# Learned estimates of DFT results for materials that may not exist (not simulated directly)

A dilute Ni solute in Bi [R-3m] was studied in ML-r²SCAN+rVV10, where its heat of solution ΔH_sol from the pure element equals 1.80 eV. F-43m HoNiSb(110) on Pm-3m CsPbCl3(100) was studied in ML-r²SCAN+rVV10 with HSE06 band edges (remark: 4f levels left out), where its VBM of HoNiSb relative to CsPbCl3 equals 1.32 eV. Cr2Si3O10 [Cm, No. 8] was studied in ML-r²SCAN+U+rVV10, where its shear modulus G equals 46.5 GPa. Al and Zn on each other's sites in ZnAl4Sb4Se [R3m] (charge: 0) was studied in ML-r²SCAN+rVV10, where its close anti-site pair energy equals 0.35 eV. PdNi4 [I4/m] was studied in ML-r2SCAN, where its bulk elastic modulus equals 205 GPa. Si_K in KLaSiTe4 [P21, No. 4] was studied in ML-HSE06 (remark: further charges may be stable), where its E(1+/0) - E_VBM equals 0.87 eV. TaNi2 on Si(110) was studied in ML-r²SCAN with HSE06 band edges (remark: this method failed a lab check), where its n-SBH equals 0.52 eV. P at infinite dilution in Hf [P63/mmc, No. 194] was studied in ML-r2SCAN, where its heat of solution ΔH_sol from the pure element equals -0.81 eV. Ru_Sc in orthorhombic Sr2ScGaO5 (in the growth environment that most promotes this defect) was studied in ML-r²SCAN with HSE06 band edges (remark: further charges may be stable), where its E_form (EF at midgap) equals 0.40 eV. Within ML-r2SCAN, Mg7Fe5MoPd2 [Fmmm, No. 69] is found to have a plasma frequency of 3.20 eV. Within ML-r²SCAN on a learned potential's paths, Cu diffusion via vacancies in Cu3Sb [P63/mmc, No. 194] (path: the easiest) is found to have a diffusion barrier of 0.40 eV. Within ML-r²SCAN with HSE06 band edges, Li_Zn in BaZn2(AsO4)2 [P21/c, No. 14] (in the growth environment that most promotes this defect) (remark: further charges may be stable) is found to have an E_form (EF at midgap) of 0.81 eV.